Learned estimates of DFT results (not simulated directly)

formula & symmetry & functional & plasma energy [eV] \\
\hline
monoclinic SrYMgSe$_{2}$ & P2/c & ML-r2SCAN & 2.34 \\
monoclinic Ag$_{2}$Au$_{8}$Zn & C2/m & ML-r2SCAN & 7.43 \\